A fitted model's guesses for real and hypothetical materials (not simulated directly).

formula  space group  system  theory  remark  result
amorphous Si56Ti44 oxide  -  -  ML-HSE06  a learned potential made the glass  estimated E_gap (incl. tail states) 4.55 eV
Ga5Rh2  #55  -  ML-r2SCAN  -  B_0 129 GPa
BaLu2O(BO3)2  P63/mmc  interstitial O, in the growth that favours it most  ML-r2SCAN with HSE06 band edges  further charges may be stable  midgap formation energy 0.91 eV
Y5Ge3 on O-terminated diamond(001)  -  -  ML-r2SCAN with HSE06 band edges  this method failed a lab check  electron injection barrier 3.79 eV
Ag2HfScSn2(10-10)  #156  -  ML-PBEsol  -  surface energy σ 1.32 J/m^2
BaSnO3/K0.5Na0.5TaO3 on BaSnO3(001)  -  -  an ML model of a dielectric-dependent hybrid + spin-orbit coupling  this method failed a lab check  valence band step from K0.5Na0.5TaO3 to BaSnO3 -0.44 eV
AsGa4S8Sb3Se8  #2  -  ML-optB86b-vdW  -  formation energy -0.37 eV per atom
Ac2Zn2Te  R-3m  -  ML-r2SCAN+rVV10  -  G 29.5 GPa
amorphous 72.6SnO2·18.5In2O3·8.9Al2O3  -  -  ML-r2SCAN+rVV10  a learned potential made the glass  ΔE_form -1.94 eV per atom
Sr7CaCr15O53  P21  -  ML-r2SCAN  -  directionally averaged lattice thermal conductivity κ_l at 300 K for a monoisotopic composition (Peierls–Boltzmann equation, r2SCAN) 0.68 W/(m K)
calcium carbonate  #5  C vacancy (V(C)), at the chemical potential limit most favorable to the defect  ML-r2SCAN with HSE06 band edges  further charges may be stable  midgap formation energy 2.52 eV
bixbyite-type yttrium oxide (110) with a lead(111) overlayer  -  -  ML-r2SCAN+rVV10 with HSE06 band edges  -  electron injection barrier 2.36 eV
cubic antiperovskite Ca3OSi  -  Si self-interstitial (Si(i)), at the chemical potential limit most favorable to the defect  ML-r2SCAN with HSE06 band edges  further charges may be stable  midgap formation energy 3.34 eV
AcB3O6(010)  #7  from the bulk band edges  ML-HSE06  -  ionization potential 7.95 eV
a-Nb2Si2O9/gallium nitride  -  -  ML-r2SCAN with hybrid band edges  a learned potential made the glass; this method failed a lab check  conduction band step from GaN to Nb2Si2O9 1.37 eV
BaBr6Cs4  #63  -  ML-r2SCAN+rVV10  -  conduction-band effective mass 0.50 m_e
silicon carbide (10−10) (4H type) with a tin(100) overlayer  -  -  ML-r2SCAN+rVV10  this method failed a lab check  interfacial work of separation 2.12 J/m^2
Al3C4Sc5  #127  -  ML-r2SCAN  -  Drude plasma energy ħΩ_p 2.31 eV
a-In21Si15Te64  -  -  ML-r2SCAN+rVV10  a learned potential made the glass  mass density (ρ) 5.10 g/cm3
KMnCl3  Pm-3m  -  ML-r2SCAN+U  -  m_h 2.69 m_e
Zr2Ga/InGaAs2(001) Schottky junction  -  -  ML-r2SCAN  -  interfacial energy γ -0.34 J/m^2
a-Si0.54Ta0.33Lu0.13O1.425N0.45  -  -  ML-r2SCAN  a learned potential made the glass  energy of formation per atom -2.46 eV per atom
C5H5CuIN3O2  #14  single H ↔ N site swap, charge: 0  ML-r2SCAN  -  formation energy of a close antisite pair 1.33 eV
AlFeZn4  #216  -  ML-LDA  -  B_0 127 GPa